crystal	theory	remark	interfacial cleavage energy [J/m^2]
Au (001) deposited on GeO2 (0001) (quartz structure)	ML-r²SCAN+rVV10	this method failed a lab check	0.42
Na (110) deposited on TiAl-ended Ti3AlN (111) (antiperovskite type)	ML-r²SCAN+rVV10	this method failed a lab check	1.36
Pd(111) on V-ended VB2(0001) (aluminium diboride structure)	ML-r²SCAN+rVV10	this method failed a lab check	5.44
Pd (111) deposited on LaInO3 (001) (orthorhombic perovskite type)	ML-r²SCAN+rVV10	this method failed a lab check	1.66
Rh(001) on Y2SiO5(−111) (X2 oxyorthosilicate structure)	ML-r²SCAN+rVV10	this method failed a lab check	1.44
TiN(001) on HfO2(101) (tetragonal zirconia structure)	ML-r²SCAN+rVV10	this method failed a lab check	1.44
Bi (0001) deposited on Ti-ended Ti3SiC2 (0001) (312 MAX type)	ML-r²SCAN+rVV10	this method failed a lab check	1.89
CoAl (110) deposited on MgGa2O4 (001) (spinel type)	ML-r²SCAN+rVV10	this method failed a lab check	0.93